Values estimated by a neural network (not calculations)

compound; space group; method; electronic permittivity by r2SCAN
Mg5ZnSb4; I212121; ML-r²SCAN; 11